Learned estimates of DFT results for known or invented materials (not calculations)

amorphous Te–Ga–O (29.9 at.% Te, 4.1 at.% Ga and 66 at.% O)
functional: ML-r2SCAN with HSE06's shift
remark: a learned potential made the glass; this method failed a lab check
predicted Tauc gap: 3.62 eV

amorphous Al59Si32Zr9 oxide
functional: ML-r2SCAN with HSE06's shift
remark: a learned potential made the glass; this method failed a lab check
predicted Tauc gap: 5.73 eV

amorphous Al–Ti–O (35.8 at.% Al, 3.5 at.% Ti and 60.7 at.% O)
functional: ML-r2SCAN with HSE06's shift
remark: a learned potential made the glass; this method failed a lab check
predicted Tauc gap: 4.31 eV

amorphous Si–Y–Ge–O (21.8 at.% Si, 10.9 at.% Y, 2.5 at.% Ge and 64.9 at.% O)
functional: ML-r2SCAN with HSE06's shift
remark: a learned potential made the glass; this method failed a lab check
predicted Tauc gap: 6.23 eV

amorphous Zn80B20 oxynitride with 18% N
functional: ML-r2SCAN with HSE06's shift
remark: a learned potential made the glass; this method failed a lab check
predicted Tauc gap: 2.61 eV

amorphous TaSbTeSe (atomic ratio Ta:Sb:Te:Se = 5:8:27:60)
functional: ML-r2SCAN with HSE06's shift
remark: a learned potential made the glass; this method failed a lab check
predicted Tauc gap: 0.90 eV

amorphous Si–Al–Te–O (27.2 at.% Si, 3.7 at.% Al, 3.1 at.% Te and 66 at.% O)
functional: ML-r2SCAN with HSE06's shift
remark: a learned potential made the glass; this method failed a lab check
predicted Tauc gap: 5.09 eV

amorphous SbPTeSe (atomic ratio Sb:P:Te:Se = 3:23:37:37)
functional: ML-r2SCAN with HSE06's shift
remark: a learned potential made the glass; this method failed a lab check
predicted Tauc gap: 0.90 eV